Properties predicted by machine learning (not calculations).

ML-r²SCAN+rVV10 run on gadolinium niobate (010) on tantalum diantimonide (20-1) (remark: this method failed a lab check) finished: interface separation energy = 0.50 J/m2